Within ML-r2SCAN+rVV10, La10Te5Ir6W6S11 (Cmcm) is found to have a ΔEf of -1.42 eV atom⁻¹.
Within ML-r2SCAN+rVV10 with HSE06 band edges, orthorhombic TiSi(210) deposited on monoclinic HfSe3(001) (remark: this method failed a lab check) is found to have an electron injection barrier of 0.15 eV.
Within ML-DFT-r2SCAN, a (013) slab of K2CuAgSe4 (Fddd) is found to have a γ_surf of 0.19 J m⁻².
Within ML-DFT-HSE06, NaSrAsS4 (Ama2) is found to have a predicted electronic band gap of 2.94 eV.
amorphous Si41Sn35Zn24 oxide was studied in ML-r2SCAN+rVV10 (remark: a learned potential made the glass), where its mass density equals 4.48 g/cc.
AuFeAl (P-62m) was studied in ML-r2SCAN, from the Fermi surface, where its mean intraband plasma frequency equals 3.61 eV.
Within ML-DFT-r2SCAN, MgIrPdCu (F-43m) is found to have an ωp of 5.30 eV.
cubic PbSe(100) deposited on rhombohedral CaPtF6(01-12), coincidence cell 2 was studied in ML-r2SCAN+rVV10 (remark: this method failed a lab check), where its separation work equals 0.38 J m⁻².
Within ML-DFT-r2SCAN, ZnMo3Pd3O13 (C2/m) is found to have a predicted electronic band gap of 1.43 eV.
Within an ML model of a dielectric-dependent hybrid with spin–orbit coupling, NaTa0.5Nb0.5O3/K0.5Ag0.5TaO3 on KTaO3(001) (remark: this method failed a lab check) is found to have a conduction band offset ΔEc (positive if lower in NaTa0.5Nb0.5O3) of 0.19 eV.
Within ML-HSE06 with spin–orbit coupling, the In0.1875Al0.5625Ga0.25As–In0.5Ga0.5P0.625Sb0.375 heterointerface on GaAs(001) (remark: this method failed a lab check) is found to have a conduction band offset ΔEc (positive if lower in In0.1875Al0.5625Ga0.25As) of -0.21 eV.
The point defect La_Ca in Ca4HfZr3S12 (R3) was studied in an ML model of the study of a defect (r2SCAN, against HSE06's band edges) (remark: further charges may be stable), where its formation energy of the defect with the Fermi level at mid-gap, under growth conditions that favour it equals -0.61 eV.
Within ML-DFT-HSE06, Ag2Cd2(MoO4)3 (P213) is found to have a high-frequency relative permittivity of 3.45.
amorphous Ta52Co38Hf10 oxide was studied in ML-r2SCAN with HSE06's shift (remark: a learned potential made the glass; this method failed a lab check), where its predicted Tauc bandgap Eg equals 4.42 eV.
SiBOxNy glass (Si:B = 94:6, O:N = 78:22) was studied in ML-r2SCAN+rVV10 (remark: a learned potential made the glass), where its formation energy per atom (E_form) equals -2.43 eV atom⁻¹.
Within ML-r2SCAN, quasi-harmonic to first order, NaLiHfGeO5 (P21) is found to have a mean linear thermal expansion coefficient at room temperature from r2SCAN of 11.9 ×10⁻⁶ K⁻¹.
The point defect Fe_Ag in AgMgInS3 (Cm) was studied in ML-r2SCAN+rVV10 with HSE06 band edges (remark: further charges may be stable), where its acceptor level (0/-1) above Ev equals 2.27 eV.
Ga0.51Al0.49O1.5 glass was studied in an ML model of a learned potential, where its mass density equals 3.68 g/cc.
Within ML-r2SCAN+rVV10, AgMg(110) in contact with LaInO3(010) (orthorhombic perovskite structure) (remark: this method failed a lab check) is found to have an ideal work of separation (W_sep) of 2.34 J m⁻².
Within ML-r2SCAN+rVV10, amorphous La51Ta45Pb4 oxide (remark: a learned potential made the glass) is found to have a Young modulus of 82 GPa.
Zr0.57Y0.43O1.785 glass was studied in ML-r2SCAN+rVV10 (remark: a learned potential made the glass), where its formation energy per atom (E_form) equals -3.76 eV atom⁻¹.
Within ML-r2SCAN+rVV10, Pb(111) in contact with ZnWO4(010) (wolframite structure) (remark: this method failed a lab check) is found to have an ideal work of separation (W_sep) of 0.42 J m⁻².
InAsF6 (Pnma) was studied in ML-DFT-r2SCAN, where its ε_elec from r2SCAN equals 2.47.
The (110) surface of Y3InU (Pm-3m) was studied in ML-DFT-r2SCAN, where its work function φ equals 3.14 eV.